Machine-learning estimates (not calculations):

[ML-DFT (r2SCAN)] orthorhombic LaCsSe2(101) slab (No. 43): surface energy σ = 0.33 J m-2